Within ML-r2SCAN, orthorhombic CuRb3Si4 (space group No. 59) is found to have a predicted band gap of 1.19 eV. tetragonal BeBa2Si2O7 (space group No. 113) was studied in ML-r2SCAN, where its shear modulus equals 55 GPa. Within ML-r2SCAN, amorphous Si65Sr27Ti8 oxide (remark: a learned potential made the glass) is found to have a formation energy of -3.06 eV/atom. Within ML-r2SCAN, a crystalline Hf3PdN4 gate electrode on a-ZrO2 (remark: a learned potential made the glass) is found to have a unrelaxed work of separation of 2.65 J/m². Within ML-r²SCAN+rVV10 with HSE06 band edges, Re (0001)/Y2Si2O7 (111) (thortveitite structure) is found to have an electron barrier of 2.35 eV. monoclinic Zn5MgSe4O14 (space group No. 11) was studied in ML-r2SCAN, where its shear modulus equals 27.1 GPa. amorphous Ge15Sb24Se54Ga7 was studied in ML-r²SCAN with HSE06's shift (remark: a learned potential made the glass; this method failed a lab check), where its predicted Tauc gap equals 1.23 eV. tetragonal UBaP2S8 (space group No. 135) (T/K = 300) was studied in ML-r²SCAN+rVV10, where its isotopically pure lattice thermal conductivity equals 1.58 W/(m K). monoclinic FeCoSi4O10 (space group No. 8) was studied in ML-HSE06, where its predicted band gap equals 3.42 eV. Within ML-r2SCAN, a TiZr gate electrode on a-HfO2 (remark: a learned potential made the glass) is found to have a unrelaxed work of separation of 4.02 J/m². Within ML-r²SCAN+D4, a triclinic Pa7Cs4SbF48(1 -1 0) slab (space group No. 1) is found to have a surface energy of 0.14 J/m2. La40.3Hf2.6O40N17.1 glass was studied in ML-r²SCAN with HSE06's shift (remark: a learned potential made the glass; this method failed a lab check), where its predicted Tauc gap equals 2.92 eV. Fm-3m VN(100) on C2/m As2Te3(001) was studied in ML-r²SCAN+rVV10 (remark: this method failed a lab check), where its work of separation equals 0.68 J/m². Within ML-r2SCAN, the Ce_Y + Y_Ce antisite pair in orthorhombic YCe3N4 (space group No. 65) (charge: 0) is found to have an energy to exchange two nearby atoms of -0.20 eV. Within ML-r²SCAN+rVV10, non-crystalline silicon germanium tungsten oxide (Ge/(Si+Ge+W) = 0.07, W/(Si+Ge+W) = 0.06) (remark: a learned potential made the glass) is found to have a Young's modulus of 62 GPa. Within ML-r²SCAN+U and HSE06, orthorhombic Ga3CrP4O16 (space group No. 42) is found to have a static permittivity of 7.1. Within ML-r²SCAN+rVV10 with HSE06 band edges, a nitrogen-on-selenium substitution in orthorhombic AlAgTeSe (space group No. 24) (remark: further charges may be stable) is found to have a transition level above valence band (0/-1) of 0.14 eV. Within ML-r²SCAN+rVV10, orthorhombic AgYBaSeS2 (space group No. 63) is found to have a hole mass of 0.78 m_e. Lu10.5Ti9.5Zr8.7Al7.6O63.6 glass was studied in ML-r²SCAN+rVV10 (remark: a learned potential made the glass), where its formation energy equals -3.54 eV/atom. Within ML-HSE06, monoclinic Cr4NpLiNaS9 (space group No. 12) is found to have a predicted band gap of 2.05 eV. Within ML-HSE06, a rhombohedral W2Ca3O9(10-17) slab (space group No. 167) (from the bulk band edges) is found to have an ionization energy of 7.99 eV. monoclinic NiIn3HfTeS8 (space group No. 4) was studied in ML-HSE06, where its electronic permittivity equals 8.2. a SnSe (111) (Cmcm)/tetragonal HfO2 (100) heterostructure was studied in ML-r²SCAN+rVV10 with HSE06 band edges, where its valence offset (film less substrate) equals 3.67 eV. hexagonal Sn2Al3NiNb3 (space group No. 189) was studied in ML-r2SCAN, where its energy of formation equals -0.26 eV/atom.